Q: What does ML-HSE give for I<sub>2</sub>NaRuBr<sub>6</sub> (Imm2)?
A: The predicted band gap is 1.01 eV.

Q: What does ML-RPBE give for the (010) surface of ScV3Co8Ge2Ir6 (Cm)?
A: The adsorption energy of O by RPBE is -1.00 eV.

Q: What does an ML model of the study of adsorption in HSE06 (starting from r²SCAN's structures) give for the TmIrGe(010) surface (Pnma)?
A: The adsorption energy of H by HSE06 is -1.00 eV.

Task: estimate the ML-r²SCAN with HSE06 band edges result for Kr on F's site in (KrF2)2·HF (Cm) (in the growth that favours it most) (remark: further charges may be stable).
Answer: formation energy with Fermi level in mid gap 1.24 eV

Task: estimate the ML-r²SCAN+rVV10 result for GaSe(0001) [P6<sub>3</sub>/mmc]/Zn<sub>2</sub>SnO<sub>4</sub>(100) [spinel (110)] (remark: this method failed a lab check).
Answer: work of separation 0.39 J/m²

Q: What does an ML model of a dielectric-dependent hybrid with spin–orbit coupling give for the interface of KTa<sub>0.75</sub>Nb<sub>0.25</sub>O<sub>3</sub> with Ba<sub>0.5</sub>Pb<sub>0.5</sub>Sn<sub>0.5</sub>Ti<sub>0.5</sub>O<sub>3</sub> (substrate: PbZr<sub>0.5</sub>Ti<sub>0.5</sub>O<sub>3</sub>(001)) (remark: this method failed a lab check)?
A: The hole barrier from the first layer into the second is -0.34 eV.

Q: What does ML-r²SCAN with HSE06 band edges give for cobalt on the aluminum site (CoAl) in Al<sub>2</sub>Ge<sub>2</sub>O<sub>7</sub> (C2/c) (at the chemical potential limit most favorable to the defect) (remark: further charges may be stable)?
A: The formation energy with Fermi level in mid gap is 0.80 eV.

Q: What does ML-r²SCAN give for amorphous Si–Sc–Al–O–N (29.5 at.% Si, 5.6 at.% Sc, 2.2 at.% Al, 46.4 at.% O and 16.3 at.% N) (remark: a learned potential made the glass)?
A: The formation energy is -2.47 eV/atom.